Estimates, from a fitted model

For each compound: ML-estimated fundamental gap [eV]; ML-estimated melting point [kelvins]; ML-estimated highest zone-center phonon frequency [cm^-1]
CeV₂Ta₀.₀₅Bi₀.₉₅O₈ = 1.7 1600 904
LaBa8IrSb4O8 = 0.9 1700 531
ZnBa₃(SeBr₂)₂ = 3.5 1200 209
Ca5Se4 (P21/c) = 2.0 1900 231
Cs₃Tl₆Cr₄Hg₃S₁₈ = 1.6 920 462
CsAg5S3 = 1.3 1000 287
Ca₃Zr₂O₇ = 5.5 2500 731
Zn₀.₇₃Cd₂.₂₇P₂ = 0.8 1100 309
Ni₅V₂O₁₀ = 2.2 1700 839
BiSeCl = 1.5 800 227
CsMgCO₃F = 7.2 1200 1478
Rb1.8I1.2Bi2Br9 = 2.2 610 194
Sr₀.₉₈Eu₀.₀₂Al₁₂O₁₉ = 7.5 2000 893
Co0.94Ni0.06Ta2O6 = 3.3 2000 886
CsLa₂Ag₃Te₄.₉₅S₀.₀₅ = 1.4 1300 175
VBi₂NCl₁₄ (P2₁/c, #14) = 2.2 390 699
Na₃Al₂Au₉F₃₆ = 3.2 550 675
C₅H₈F₄N₁.₈Na₀.₂O = 5.6 320 3118
CsPb₀.₇₂Sn₀.₂₈I₃ = 1.4 790 116
ClK₃O₄Te = 4.1 1100 767
K₂Zn₀.₈₅Cu₀.₁₅O₂ = 2.5 1100 635
K₂Na₃.₉₈H₀.₀₂Be₂O₅ = 4.0 1200 917
Ga₁.₆₃Sb₀.₃₇Se₀.₀₃ = 0.72 550 214
EuCu₂SnTe₄ = 0.9 1000 191
Eu3In2As4 (Pnnm) = 0.27 1500 202
RbLaSiSe₄ = 3.0 1300 426
Na₂CoSe₂ = 1.7 1100 267
Ta₂Tl₃AsO₁₁ = 3.2 1300 938
Ag₀.₄GeInLi₀.₆Se₄ = 1.9 1000 361
Ga₁.₅₄Sb₀.₄₆Te₀.₁₅ = 0.75 620 199
TlHgSbSe₃ = 1.4 720 221
HgFeSe₃ = 0.9 920 279